formula & space group & method & ⟨ε$_2$^inter⟩ (800–2500 nm) \\
\hline
Ca$_{12}$Ag$_6$Ga & Im$\bar{3}$, No. 204 & ML-r2SCAN meta-GGA & 35 \\
Tm$_4$Fe$_5$B$_{12}$Pd$_3$ & P3m1, No. 156 & ML-r2SCAN meta-GGA & 36 \\
UTc$_2$Cu & P4/mmm, No. 123 & ML-r2SCAN meta-GGA & 59 \\
NiRh$_3$Ga$_2$ & P$\bar{3}$m1, No. 164 & ML-r2SCAN meta-GGA & 30 \\
NpPd$_4$Al$_8$ & I4/mmm, No. 139 & ML-r2SCAN meta-GGA & 42 \\
OAu$_4$Zn$_2$Cd & R$\bar{3}$m, No. 166 & ML-r2SCAN meta-GGA & 31 \\
Zr$_{21}$Ti$_3$Nb$_8$Al$_{16}$P$_{16}$ & Pnma, No. 62 & ML-r2SCAN meta-GGA & 39 \\
TaNi$_3$Rh$_2$ & P$\bar{4}$m2, No. 115 & ML-r2SCAN meta-GGA & 54 \\
VCuAg4 & P4/mmm & ML-r2SCAN meta-GGA & 47 \\
Sr$_2$ZnMn$_3$ & Cm, No. 8 & ML-r2SCAN meta-GGA & 30 \\
CrMn$_3$Pd$_{12}$ & P4/mmm, No. 123 & ML-r2SCAN meta-GGA & 39 \\
Ce$_2$Mn$_6$Al$_4$Cr$_3$Co$_{21}$ & P4/mmm, No. 123 & ML-r2SCAN meta-GGA & 41 \\